Surrogate-model predictions

When cubic Rb2PtCl6 (110) covered by monazite NdPO4 (001) is calculated with estimated r2SCAN+rVV10, the work per unit area to separate the interface into two free surfaces is 0.25 J m⁻².

When P6/mmm YB2(10-11) on P-3m1 Sc2C(10-10) is calculated with estimated r2SCAN+rVV10, the work per unit area to separate the interface into two free surfaces is 1.81 J m⁻².